Estimated by a model fitted to DFT

[ML-predicted r2SCAN+rVV10] hexagonal VP (10-10) on a hexagonal Zn (0001) substrate: ideal work of separation = 1.39 J m⁻²